Learned estimates of DFT results (not simulated directly)

[ML-DFT-PBEsol] CeAlCs (P63/mmc): ρ(300 K) = 118 μΩ·cm
[ML-PBEsol + SOC] Mo4CrSi3 (P-4n2, tetragonal): ρ(300 K) = 79 μΩ·cm
[ML-DFT-PBEsol] CsLaAu2As2 (P6_3/mmc, hexagonal): ρ(300 K) = 74 μΩ·cm
[ML-DFT-r2SCAN] Mg4Zn3In (P4/mmm, tetragonal): ρ(300 K) = 6.7 μΩ·cm